Estimates from a network trained on simulations for real and hypothetical materials:

Within ML-DFT (r2SCAN), monoclinic Au₇In₂Nb₂ in #12 is found to have a width of the hyperbolic frequency range of 0.000 eV.
monoclinic Sr₅Bi₅Sb₆ in #6 was studied in ML-r2SCAN+rVV10, where its bulk modulus B equals 37 GPa.